Estimated by a model fitted to DFT

[ML-predicted HSE06] monoclinic HfO2 (P21/c), Lu on Hf's site next to Mg on Hf's site: pairing energy (energy cost of separating the pair) for (Lu_Hf-Mg_Hf)²⁺ from Lu_Hf⁺ + Mg_Hf⁺ = 0.7 eV